Machine-learning estimates, not calculations

polar orthorhombic HfO2, scandium substituting for hafnium paired with substitutional silicon on the hafnium sublattice by estimated HSE06 => binding energy (attraction positive) for Sc_Hf(0) + Si_Hf(+1) → Sc_Hf–Si_Hf(+1) 0.37 eV
Hf0.5Zr0.5O2 in hafnia's polar orthorhombic form, with Hf and Zr in alternate (001) planes, Ca on Hf's site next to Ti on Hf's site by ML-estimated HSE06 (remark: shallow levels aren't counted) => -3/-4 level relative to the VBM 5.43 eV